Formula; Method; Remark; Result
Zn0.25Cd0.75S0.3125Te0.6875/AlAsSb (Sb content 62.5%), pseudomorphic on ZnSe0.6875Te0.3125(001); ML-HSE06+SOC; this method failed a lab check; valence band offset ΔE_v (positive if lower in AlAs0.375Sb0.625) -0.34 eV
AlGaAs (Al content 81.25%)/AlAs, pseudomorphic on InP(001); ML-HSE06+SOC; this method failed a lab check; valence band offset ΔE_v (positive if lower in AlAs) 0.12 eV
In0.25Al0.5Ga0.25As0.625Sb0.375/HgZnSe (Hg content 6.25%), pseudomorphic on GaSb(001); ML-HSE06+SOC; this method failed a lab check; valence band offset ΔE_v (positive if lower in Hg0.0625Zn0.9375Se) 0.67 eV
InP/InAlAs (In content 68.75%), pseudomorphic on AlP(001); ML-HSE06+SOC; this method failed a lab check; valence band offset ΔE_v (positive if lower in In0.6875Al0.3125As) -0.39 eV
InAsSb (Sb content 6.25%)/In0.625Al0.375As0.8125P0.1875, pseudomorphic on InP(001); ML-HSE06+SOC; this method failed a lab check; valence band offset ΔE_v (positive if lower in In0.625Al0.375As0.8125P0.1875) 0.49 eV
AlP0.375Sb0.625/Zn0.5625Mg0.4375S0.0625Se0.6875Te0.25 on InP(001); ML-HSE06+SOC; this method failed a lab check; valence band offset ΔE_v (positive if lower in Zn0.5625Mg0.4375S0.0625Se0.6875Te0.25) 1.02 eV
In0.9375Al0.0625As0.9375Sb0.0625/InAsP (P content 37.5%), pseudomorphic on In0.9375Al0.0625As(001); ML-HSE06+SOC; this method failed a lab check; valence band offset ΔE_v (positive if lower in InAs0.625P0.375) 0.17 eV
AlN/In0.375Al0.1875Ga0.4375N, pseudomorphic on ZnO(0001); ML-HSE06+SOC; this method failed a lab check; valence band offset ΔE_v (positive if lower in In0.375Al0.1875Ga0.4375N) -0.60 eV
GaAs0.6875P0.3125/In0.375Ga0.625P on InP(001); ML-HSE06+SOC; this method failed a lab check; valence band offset ΔE_v (positive if lower in In0.375Ga0.625P) 0.31 eV
Si0.96875Sn0.03125/Si0.34375Ge0.65625 on Si0.1875Sn0.8125(001); ML-HSE06+SOC; this method failed a lab check; valence band offset ΔE_v (positive if lower in Si0.34375Ge0.65625) -0.23 eV
Al0.75Ga0.25As0.25Sb0.75/AlSb, pseudomorphic on GaAs0.25Sb0.75(001); ML-HSE06+SOC; this method failed a lab check; valence band offset ΔE_v (positive if lower in AlSb) -0.10 eV
SiGe (Ge content 75%)/ZnSe, pseudomorphic on Ge(110); ML-HSE06+SOC; this method failed a lab check; valence band offset ΔE_v (positive if lower in ZnSe) 1.41 eV
InGaSb (In content 25%)/In0.625Al0.375P0.375Sb0.625, pseudomorphic on InAs(001); ML-HSE06+SOC; this method failed a lab check; valence band offset ΔE_v (positive if lower in In0.625Al0.375P0.375Sb0.625) 0.47 eV
In0.1875Al0.25Ga0.5625As/ZnSe, pseudomorphic on GaAs(001); ML-HSE06+SOC; this method failed a lab check; valence band offset ΔE_v (positive if lower in ZnSe) 0.87 eV
AlP/Zn0.625Cd0.375S0.0625Se0.625Te0.3125 on AlSb(001); ML-HSE06+SOC; this method failed a lab check; valence band offset ΔE_v (positive if lower in Zn0.625Cd0.375S0.0625Se0.625Te0.3125) 0.05 eV
AlGaP (Al content 18.75%)/AlGaP (Al content 75%), pseudomorphic on GaP(001); ML-HSE06+SOC; this method failed a lab check; valence band offset ΔE_v (positive if lower in Al0.75Ga0.25P) 0.33 eV
GaAsSb (Sb content 50%)/In0.5625Ga0.4375As0.8125Sb0.1875, pseudomorphic on InP(001); ML-HSE06+SOC; this method failed a lab check; valence band offset ΔE_v (positive if lower in In0.5625Ga0.4375As0.8125Sb0.1875) 0.10 eV
AlGaAs (Al content 50%)/InGaAs (In content 50%), pseudomorphic on AlAs0.875Sb0.125(001); ML-HSE06+SOC; this method failed a lab check; valence band offset ΔE_v (positive if lower in In0.5Ga0.5As) -0.35 eV
GaAsSb (Sb content 87.5%)/InGaAs (In content 87.5%), pseudomorphic on InSb(110); ML-HSE06+SOC; this method failed a lab check; valence band offset ΔE_v (positive if lower in In0.875Ga0.125As) 0.37 eV
In0.5625Al0.1875Ga0.25As/Al0.5Ga0.5As on InP(001); ML-HSE06+SOC; this method failed a lab check; valence band offset ΔE_v (positive if lower in Al0.5Ga0.5As) 0.01 eV
AlGaSb (Al content 87.5%)/In0.875Ga0.125As0.8125Sb0.1875, pseudomorphic on InAs(001); ML-HSE06+SOC; this method failed a lab check; valence band offset ΔE_v (positive if lower in In0.875Ga0.125As0.8125Sb0.1875) 0.08 eV
ZnSe/InGaP (In content 12.5%), pseudomorphic on Ge(110); ML-HSE06+SOC; this method failed a lab check; valence band offset ΔE_v (positive if lower in In0.125Ga0.875P) -0.57 eV
In0.625Ga0.375As/GaP0.3125Sb0.6875 on In0.4375Al0.5625As(001); ML-HSE06+SOC; this method failed a lab check; valence band offset ΔE_v (positive if lower in GaP0.3125Sb0.6875) -0.43 eV
In0.4375Ga0.5625As0.25P0.75/GaSb, pseudomorphic on GaSb(001); ML-HSE06+SOC; this method failed a lab check; valence band offset ΔE_v (positive if lower in GaSb) -0.52 eV